Throughout this document, values are a machine-learned model's estimates of what the named functional would produce, not calculations or measurements. Some random noise has been added.

Within the surrogate r2SCAN approximation, the segregation energy for an interface between TiGe2 (C54) and Si(111) containing interstitial Au (remark: an idealized interface) takes the value -1.5 eV.
Surrogate r2SCAN+rVV10 impurity-modified work of separation for a layer of Au(111) on a substrate of rutile-type OsO2(110) with a sheet density of 8.5e14 F atoms per cm² sandwiched between them (remark: this method has passed no lab check, and failed one on pairs that react): 1.5 J/m2.
Q: What is the surrogate HSE06 pairwise binding energy for one As atom in place of a host Te atom as a nearest neighbour of the As-on-Te substitution in zinc-blende CdTe (remark: all defects neutral)? A: -0.5 eV.
Q: What is the surrogate r2SCAN solute segregation energy (energy with the dopant at its preferred interface site less that with it in the semiconductor) for the Ta interstitial placed at the Fe (bcc)-on-Ge(110) interface (remark: an idealized interface)? A: -3.7 eV.
Surrogate HSE06 predicts the interstitial trapping energy (energy before capture minus energy after, neutral charge states throughout) for Ge (Fd-3m) containing an extra C atom between lattice sites attached to the dopant-decorated vacancy Be4V to be 3.3 eV.
Result for a single Ti interstitial at the junction of Eu and Ge(001) (remark: an idealized interface), surrogate r2SCAN level, segregation energy (best interface site versus semiconductor bulk, negative values favour pile-up): -2.7 eV.
For a single Zr interstitial at the interface between Nb and Si(001) (remark: an idealized interface), we find the surrogate r2SCAN dopant segregation energy (best interface site relative to the semiconductor interior, negative if the interface is preferred) to be -1.91 eV.
Evaluating the neutral-state binding energy for the 1NN complex of W occupying one Si site with Pd at a site normally held by Si in SiGe with surrogate HSE06 gives 0.9 eV.
We report the surrogate r2SCAN+rVV10 interfacial work of separation for the interface between Cu(001) and CrB-type TaB(111) containing 1/4 ML of H (remark: this method has passed no lab check, and failed one on pairs that react) as 3.0 J/m².
The short answer is that the surrogate HSE06 pairing energy (isolated neutral defects minus neutral pair, positive if bound) for the first-neighbour pair formed by a single Co interstitial and a single C interstitial in cuprite Cu2O is about 2.16 eV.
For the relaxed work of separation (impurity left on the energetically preferred surface) for Ag(001) in contact with tetragonal zirconia-type ZrO2(101) across an interface containing a sheet density of 2.9e14 B atoms per cm² (remark: not checked against measurements), the surrogate r2SCAN value is about 0.6 J/m2.
The surrogate HSE06 data give the binding energy (cost of moving the two defects far apart, all species neutral) for a complex of the F_i defect and As substituting for Si at nearest-neighbour separation in SiGe, ordered as zinc blende (the real alloy is random) as about 1.63 eV.
Note on C substituting for Sr as a nearest neighbour of interstitial W in SrTiO3 (I4/mcm) (remark: all defects neutral): pairwise binding energy with surrogate HSE06 is 6.3 eV.
The short answer is that the surrogate r2SCAN segregation energy for the Ni interstitial placed at the Mo (bcc)-on-Si(110) interface (remark: an idealized interface) is -1.63 eV.
In the surrogate HSE06 description of the 1NN complex of an interstitial Cr atom with the H_i defect in SiGe (remark: all defects neutral), the defect-defect binding energy is 1.2 eV.
For the Mo_i defect at the boundary between Si(111) and a film of Hf5Si3 (Mn5Si3 type) (remark: an idealized interface), the interfacial dopant segregation energy at the surrogate r2SCAN level of theory is -3.0 eV.
Density functional theory with surrogate r2SCAN puts the interfacial segregation energy (energy at the preferred interface site, taking the semiconductor interior as zero) for an interstitial W atom where YNi (relaxed from COD 2106095) meets Si(001) (remark: an idealized interface) at -2.7 eV.
If surrogate r2SCAN is used for the C interstitial where Mg (hcp) meets Si(001) (remark: an idealized interface), the resulting interfacial segregation energy is -2.0 eV.
